Surrogate-model predictions

Formula; Functional; Work of separation [J/m²]
TiB2(10-11) [P6/mmm] grown on PtSi(011) [Pnma]; ML-r²SCAN+rVV10; 2.72